Estimated by a model fitted to DFT

monoclinic HfO2, F on O's site next to K on Hf's site / ML-estimated HSE06 / binding energy in the neutral charge state: 5.5 eV
wurtzite GaN, Ge_Ga-Hf_Ga pair / estimated HSE06 / binding energy (positive if they attract) (Ge_Ga(+1) + Hf_Ga(+1) → Ge_Ga–Hf_Ga(+2)): -0.44 eV
Si, substitutional Cl complexed with a vanadium interstitial defect / estimated hybrid DFT (HSE06) / complex binding energy for neutral pair from neutral constituents (energy released on pairing): 2.01 eV
monoclinic ZrO2, Ba on Zr's site next to C on O's site / surrogate HSE06 / binding energy (positive if they attract) (Ba_Zr(-2) + C_O(+1) → Ba_Zr–C_O(-1)): 1.56 eV
4H-SiC, nearest-neighbour pair of F substituting for C and In at a site normally held by C / ML-predicted HSE06 / binding energy (attraction positive) for F_C(0) + In_C(-1) → F_C–In_C(-1): 1.79 eV
θ-Al2O3, empty O lattice site directly beside the Ag_Al substitutional defect / surrogate HSE06 / pair binding energy at total charge 0: 3.7 eV